ML-HSE06+D3 gives β-GaGeTe (remark: without LO-TO splitting) a top zone-centre optical mode of 313 cm⁻¹.